Estimates from a network trained on simulations for real and hypothetical materials (not first-principles results).

face-centered cubic Ag(100)/CdSb-type ZnAs(010) junction; ML-r2SCAN+rVV10 (remark: this method failed a lab check); work of separation: 1.25 J/m²
Sr2PaNbGa2O10(010) in C2/c; ML-r²SCAN; ionization energy: 5.85 eV
Zr2CoRh in Pmn21; ML-r²SCAN; plasma frequency: 2.48 eV
Pbam Pb3O4(100) on Fm-3m HgF2(110); ML-r2SCAN+rVV10 (remark: this method failed a lab check); work of separation: 0.98 J/m²
HfTl(010) in Cmcm; ML-r²SCAN; work function: 4.31 eV
InAlN (In fraction 0.375)/AlGaN (Al fraction 0.1875) heterojunction grown on GaN(0001); ML-HSE06 + spin-orbit coupling (remark: this method failed a lab check); electron barrier from the first layer into the second: 0.62 eV
rock-salt LiF(100)/C-type Lu2O3(110) interface; ML-r2SCAN+rVV10 with HSE06 band edges; valence offset (film less substrate): -3.60 eV
TmLu2Fe9(10-14) in R-3m; ML-r²SCAN; work function: 3.52 eV
Sc3Ga5O12 in Ia-3d; ML-r²SCAN; electronic permittivity: 4.15
VLaTe4 in Pmn21; ML-r2SCAN+D4; shear modulus: 14.3 GPa
Y2SnI2 in R-3m; ML-r2SCAN+rVV10; hole mass: 0.74 m_e
Ca2ZrNbN4 in P2/m; ML-r²SCAN; formation energy: -1.57 eV per atom
Ca8Cr7AlF40 in P1; ML-r2SCAN+U; predicted band gap: 3.51 eV
InAsP (P fraction 0.75)/GaAsSb (Sb fraction 0.5) heterojunction grown on In0.625Al0.375As(001); ML-HSE06 + spin-orbit coupling (remark: this method failed a lab check); electron barrier from the first layer into the second: 0.23 eV
Al2O3-Y2O3-TiO2-HfO2 glass (27.3 mol% TiO2, 21.2 mol% HfO2 and 15.2 mol% Y2O3, balance Al2O3); ML-r2SCAN+rVV10 (remark: a learned potential made the glass); density: 4.85 g/cm³
Al0.8La0.1Si0.1O1.55 glass; ML-r2SCAN with HSE06's shift (remark: a learned potential made the glass; this method failed a lab check); predicted Tauc gap: 6.41 eV